Surrogate-model predictions

m-hafnium oxide, Ta–C complex (Ta_{Hf}–Cᵢ) by estimated HSE06 -> Eb for Fermi energy at mid-gap (> 0 is attractive) 0.08 eV
A-lanthanum oxide, Fe–Ga complex (Fe_{La}–Ga_{La}) by ML-HSE06 -> Eb for Fermi energy at the conduction band edge (> 0 is attractive) -0.19 eV
3C-silicon carbide, N–Li complex (N_{C}–Liᵢ) by ML-predicted HSE06 -> Eb for N_{C}⁺ + Liᵢ⁺ -> (N_{C}-Liᵢ)²⁺ (> 0 is attractive) -0.56 eV
monoclinic ZrO2 (space group P21/c), Ba on Zr's site next to interstitial F by surrogate HSE06 -> Eb for Ba_{Zr}²⁻ + Fᵢ⁻ -> (Ba_{Zr}-Fᵢ)³⁻ (> 0 is attractive) 0.47 eV
silicon, I–Te complex (I_{Si}–Te_{Si}) by ML-estimated HSE06 -> Eb for Fermi energy at the conduction band edge (> 0 is attractive) 1.54 eV
rutile germanium dioxide (space group No. 136), C–F complex (C_{O}–F_{O}) by surrogate HSE06 -> Eb for C_{O}⁶⁺ + F_{O}⁺ -> (C_{O}-F_{O})⁷⁺ (> 0 is attractive) -1.61 eV
cubic scandium oxide, Y–vacancy complex (Y_{Sc}–V_{Sc}) by surrogate HSE06 -> Eb for Y_{Sc}⁰ + V_{Sc}⁰ -> (Y_{Sc}-V_{Sc})⁰ (> 0 is attractive) 0.32 eV
θ-alumina, complex of N on the O site and interstitial vanadium by surrogate HSE06 -> Eb for N_{O}⁻ + vanadiumᵢ⁺ -> (N_{O}-vanadiumᵢ)⁰ (> 0 is attractive) 1.25 eV